Surrogate-model predictions for real and hypothetical materials (not simulated directly):

[an ML model of a dielectric-dependent hybrid+SOC] CaZr0.75Sn0.25O3/LaScO3 on LaScO3(001) (remark: this method failed a lab check): CBM of LaScO3 relative to CaZr0.75Sn0.25O3 = 0.45 eV